Crystal  Space group  System  Theory  Result
RhAl3O6  P-1  -  ML-r2SCAN  ω_LO,max 892 cm⁻¹
CaCr2F12  R-3  at a temperature of 300 K  ML-r2SCAN  percent 4-phonon contribution to τ⁻¹ of heat-carrying phonons 28.2
FeCoRuB  F-43m  -  ML-r2SCAN  R(550 nm) 59.6 %
La2Y3Pd2  R32  -  ML-r2SCAN  Poisson's ratio 0.347
D019 Ti3Al(0001) on tetragonal CoPt(101), fit 2  -  -  ML-r2SCAN+rVV10  contact potential difference V_CPD -0.73 eV
Ba3Ag4Au2  C2/m  -  ML-r2SCAN  maximum plasma frequency 4.32 eV
YAg2ScO4  P-3m1  at a temperature of 300 K  ML-r2SCAN  cutoff frequency for 50% of the phonon heat transport 74.8 cm⁻¹
AlTaO2  R-3m  -  ML-r2SCAN+U  imaginary part of the dielectric function at 633 nm 10.9